Estimates, from a fitted model

For each compound: ML-estimated band gap [eV]; ML-estimated compression modulus [gigapascals]; ML-estimated T_m [K]; ML-estimated characteristic Debye temperature [K]
MgHg4Te5: 0.26 40 940 141
Mn2Sc2PbO6: 2.53 140 1700 422
LiSb0.7Bi0.3Te2: 0.10 30 930 177
LiMgP0.8V0.2O4: 3.88 90 1400 670
Te3CdAs: 0.96 33 770 166
Ca0.8Sr0.2FeTi2O6: 1.45 190 1800 615
K3Ta2OS11: 2.29 20 860 197
GeNCl: 4.19 33 880 299
NaFe(SiS3)2: 1.96 32 1100 282
Cs2Na0.95K0.05YCl6: 7.00 20 1100 197
In0.98Ga0.02As0.99P0.01: 0.44 59 1100 245
Si0.3Ge0.7O2: 5.87 53 1400 437
Ba1.9Hg0.1H3I: 2.85 25 1100 195
EuAgS2 (#109): 1.67 64 1400 220
RbSbW2O8: 3.48 46 1000 250
Na6Si2Mo3O16: 3.92 49 1100 404
Ag2BeGeS4: 2.89 72 1200 287
As0.79ISc0.21Se: 1.59 17 660 148
LiSc(SeS3)2: 1.99 24 740 237
EuV2O4: 0.75 160 2000 468
Li0.95Cs0.05F: 12.34 61 1000 598
Cs2CdSe2: 3.13 18 1000 131
As2Se2.1S0.9: 1.93 16 600 183
VCoBi2O6: 1.71 80 1200 290